Mg3P2O8(011) on top of Ta3N5(110)
functional: ML-r2SCAN+rVV10
remark: this method failed a lab check
W_sep: 0.9 J m⁻²